Estimates, from a fitted model

Columns: ML-estimated Debye temperature [kelvin]; ML-estimated atomic volume [Å³]; ML-estimated highest phonon frequency [wavenumbers]; ML-estimated bulk modulus [gigapascals]; ML-estimated thermal conductivity κ [W/mK]
Hf3Al0.97Ge0.03CN | 429 14.55 633 190 16
Ba2CuTe0.2W0.8O6 | 342 13.45 830 120 2.1
NiSc2BaO5 | 442 12.59 783 140 3.2
NiInV4 | 391 14.34 317 170 6.8
IrEuGe | 204 20.4 256 110 3.2
Pnma TaSiGa | 392 15.18 418 170 14
LaPd0.75Ir0.25Al4Si2 | 401 18.69 413 100 16
C2/m Nd4Mn1.55Ag1.25Ge3.98In0.02 | 273 22.4 240 80 1.6
LaCu0.776Mg0.194Sb2 | 248 25.8 200 68 9
CaAs2 | 288 22.9 248 46 2.0
Bi11NbCa14 | 176 31.3 219 41 0.8
ZrDyNb | 203 23.9 189 78 13
Pt17Se15 | 223 19.15 243 120 21
P4mm Y3CeGe | 224 29.6 180 48 1.4
I4/mmm In0.22Pb0.78 | 98.7 29.3 87.7 39 19
B3PF | 656 11.49 1184 62 20
Na2CuAsS3 | 252 21.5 403 27 0.8
RhZr2C | 357 15.89 604 170 15
Pb1.9Bi0.1Pd | 156 23.3 142 74 15
Na8TeN2 | 309 21.4 412 30 1.8
CoBaScO4 | 397 13.64 702 120 2.7
Ta0.96W0.04Se2 | 200 21.8 274 48 5.6
Sr7Si10 | 342 25.7 421 51 6.0
Zn4Ti2Dy | 328 17.38 263 90 16